Estimated by a model fitted to DFT

monoclinic HfO2 (P21/c), Ti on Hf's site next to interstitial Be by surrogate DFT-HSE06 -> binding energy (Ti_Hf²⁻ + Beᵢ⁰ ⇌ (Ti_Hf-Beᵢ)²⁻, positive if bound) 0.4 eV
monoclinic Ga₂O₃, Na_Ga-Cᵢ complex by estimated DFT-HSE06 (remark: shallow levels aren't counted) -> (-/2-) CTL above the VBM 4.11 eV
wurtzite GaN (P6₃mc), Ni_Ga-V_Ga complex by surrogate DFT-HSE06 -> binding energy (Ni_Ga⁻ + V_Ga³⁻ ⇌ (Ni_Ga-V_Ga)⁴⁻, positive if bound) -1.14 eV
4H-SiC (P6₃mc), B_Si-Be_C complex by ML-DFT-HSE06 (remark: shallow levels aren't counted) -> (2-/3-) CTL above the VBM 2.81 eV